formula	symmetry	method	ħω_p [eV]
TiRuPtSc	F-43m, No. 216	ML-r2SCAN meta-GGA	5.01
RhVSrAs2	I-4m2, No. 119	ML-r2SCAN meta-GGA	2.04
Ir2RuW	Ama2, No. 40	ML-r2SCAN meta-GGA	4.84
Pt3Ga	I4/mmm, No. 139	ML-r2SCAN meta-GGA	3.90